Cd2(MoO4)(OH)2 (C2/c); ML-DFT-r2SCAN; ion-clamped dielectric constant: 3.4
MgLiOF (Pnma, #62); ML-DFT-r2SCAN; ion-clamped dielectric constant: 2.4
Na3PS3 (P213, #198); ML-DFT-r2SCAN; ion-clamped dielectric constant: 3.9
Ca2GeS4 (P-1, #2); ML-DFT-r2SCAN; r2SCAN high-frequency relative permittivity: 4.8
GeSiTe3 (P1, #1); ML-r2SCAN and r2SCAN+rVV10; ion-clamped dielectric constant: 9
Ga2SiAg2SnO8 (Cc, #9); ML-DFT-r2SCAN; ion-clamped dielectric constant: 3.6
SnBrF (P4/nmm, #129); ML-DFT-r2SCAN; ion-clamped dielectric constant: 4.8
SmLi2ScO2Se2 (P4mm); ML-DFT-r2SCAN; ion-clamped dielectric constant: 5.6
NaH5P2O6 (Cc, #9); ML-DFT-r2SCAN; ion-clamped dielectric constant: 2.3
RbInC2O6 (R-3, #148); ML-DFT-HSE06; ion-clamped dielectric constant: 2.5
Zn3HgTe4 (P-43m, #215); ML-DFT-r2SCAN; r2SCAN high-frequency relative permittivity: 9
Li14P2O3N6 (P-3, #147); ML-r2SCAN0; ion-clamped dielectric constant: 3.2